The ML-estimated static dielectric constant of Ca5NbSb3O15 [P-3m1] at room temperature is 20.6.